Surrogate-model predictions

Compound & Symmetry & Case & Method & Remark & Result \\
\hline
zinc-blende ZnTe & F-43m & Hf diffusing interstitially, neutral charge state & estimated DFT-r2SCAN & - & migration barrier 1.43 eV \\
polar orthorhombic HfO2 & Pca2_1 & Ag atom occupying a Hf lattice site paired with a W atom occupying a Hf lattice site (Ag_Hf–W_Hf) & estimated DFT-HSE06 & shallow levels aren't counted & transition level above valence band (-1/-2) 3.61 eV \\
β-Si3N4 & P63/m & Ti on Si's site next to interstitial Cr & ML-DFT-HSE06 & shallow levels aren't counted & transition level above valence band (+2/+1) 1.3 eV \\
zinc-blende InP & F-43m & Se on P's site next to interstitial C & ML-predicted DFT-HSE06 & - & binding energy (positive if they attract) (Se_P(+1) + C_i(+2) → Se_P–C_i(+3)) -0.73 eV \\